Approximate values from a learned model for real and hypothetical materials

Calculations on Br₅CuRb₃ [Ibam] with ML-r²SCAN+rVV10 yield an effective hole mass of 3.5 mₑ.

With ML-r²SCAN+rVV10, we obtain for a bilayer of CaBrI (remark: this method failed a lab check) an energy per unit area required to separate the layers of 0.169 J/m2.

Calculations on the point defect Li(Zn) in CdSe₄Zn₃ [P4̄m2] with ML-r²SCAN+rVV10 with HSE06 band edges (remark: further charges may be stable) yield a charge-state transition level (0/−) referenced to the VBM of 0.08 eV.

Calculations on Li4Ga3Si3O12Cl [P-43n] with ML-DFT (r2SCAN) yield an effective mass of electrons of 0.52 mₑ.

Calculations on FeGaIn₂O₆ [C2] (absolute temperature 300 K) with ML-r²SCAN+U yield a lattice thermal conductivity κ_pure of isotopically pure material of 11.4 W m-1 K-1.

With ML-HSE06 with spin–orbit coupling, we obtain for the interface of In₀.₆₂₅Al₀.₃₇₅As₀.₈₇₅P₀.₁₂₅ with GaP₁₋ₓSbₓ (x = 0.875) grown on InAs(001) (remark: this method failed a lab check) a ΔE_v (first layer relative to the second layer) of -0.65 eV.

Calculations on interstitial Sn (Snᵢ) diffusion in Mg₈SiSn₃ [Pm3̄m] (path: the easiest) with ML-r²SCAN on a learned potential's paths yield a migration energy of 0.92 eV.

With ML-r²SCAN+U, we obtain for K2PN2F4 [Fmmm] (remark: without LO-TO splitting) a highest Γ-point phonon frequency of 1453 cm-1.